Crystal & Method & Remark & Result \\
\hline
In0.1875Al0.125Ga0.6875As0.625P0.375/AlAs1−xSbx (x = 0.3125) heterostructure on a (001) GaAs substrate & ML-HSE06 + spin-orbit coupling & this method failed a lab check & Ev(In0.1875Al0.125Ga0.6875As0.625P0.375) - Ev(AlAs0.6875Sb0.3125) -0.26 eV \\
In0.9375Ga0.0625As0.5625Sb0.4375/Al0.875Ga0.125As0.3125Sb0.6875 on GaSb(001) & ML-HSE06 + spin-orbit coupling & this method failed a lab check & Ev(In0.9375Ga0.0625As0.5625Sb0.4375) - Ev(Al0.875Ga0.125As0.3125Sb0.6875) 0.28 eV \\
In0.375Ga0.625P/Hg0.3125Zn0.6875S on GaAs(001) & ML-HSE06 + spin-orbit coupling & this method failed a lab check & Ev(In0.375Ga0.625P) - Ev(Hg0.3125Zn0.6875S) 0.61 eV \\
AlxGa1−xAs (x = 0.9375)/In0.3125Ga0.6875As0.625P0.375 heterostructure on a (001) GaAs substrate & ML-HSE06 + spin-orbit coupling & this method failed a lab check & Ev(Al0.9375Ga0.0625As) - Ev(In0.3125Ga0.6875As0.625P0.375) -0.45 eV \\